Rough figures, taken from calculations and perturbed at random

| compound | symmetry | case | method | remark | result |
|---|---|---|---|---|---|
| HfO2 | Pca21 | Y on Hf's site next to a vacancy of O | approximate HSE06 | - | (0/-) CTL above the VBM 3.79 eV |
| α-Al2O3 | - | V_{Al}–La_{Al} pair | approximate HSE06 | La_Al–v_Al(0) can rearrange into a lower defect; the host may rearrange around La_Al–v_Al(0); La_Al–v_Al can rearrange into a lower defect | (0/-) CTL above the VBM 2.31 eV |
| 4H-SiC | P63mc | C on Si's site next to interstitial C | approximate HSE06 | - | (2+/+) CTL above the VBM 0.66 eV |
| h-BN | P6_3/mmc, no. 194 | V_{N}–Si_{B} pair | approximate HSE06 | Si_B–v_N(0) has rearranged away from the named sites | (0/-) CTL above the VBM 4.01 eV |
| cubic Y2O3 | Ia-3 | interstitial H | approximate HSE06 | - | (+/-) CTL above the VBM 3.49 eV |
| hexagonal La2O3 | - | N_{O}–Al_{La} pair | approximate HSE06 | Al_La–N_O(+5) may not be converged | (5+/4+) CTL above the VBM 1.47 eV |
| 2H-Se2W | - | V_{W}–P_{Se} pair | approximate HSE06 | P_Se–v_W(-3) may not be converged; P_Se–v_W can rearrange into a lower defect | (2-/3-) CTL above the VBM 1.7 eV |
| bixbyite O3Sc2 | - | V_{Sc}–Mg_{Sc} pair | approximate HSE06 | Mg_Sc–v_Sc(-4) may not be converged | (-/4-) CTL above the VBM 2.49 eV |